Properties predicted by machine learning for known or invented materials (not calculations).

amorphous Ge58S36Te6; ML-r²SCAN+rVV10 (remark: a learned potential made the glass); formation energy: -0.1 eV/atom
C8H10F3N3O4 in P1; ML-r²SCAN+rVV10; electron effective mass: 8 electron masses
C19H18O in #5; ML-r²SCAN+rVV10; estimated band gap: 3.2 eV
GaAs (110) (F-43m) on Sr2MgN2 (001) (I4/mmm); ML-r²SCAN+rVV10 (remark: this method failed a lab check); work of separation: 0.6 J/m²
Tl2Mo2WS8O4 in P2, (001) surface; ML-DFT (r2SCAN); surface energy: 0.1 J/m²
MgWB4 in #55; ML-DFT (PBEsol); formation energy: -0.2 eV per atom
V6Sn2SbMo3 in #223; ML-DFT (r2SCAN) (remark: without LO-TO splitting); highest zone-center phonon: 283 cm⁻¹
GdAl3 in #221, (111) facet; an ML model of the study of adsorption in HSE06+D4 (starting from r²SCAN's structures); adsorption energy of H by HSE06+D4: -0.6 eV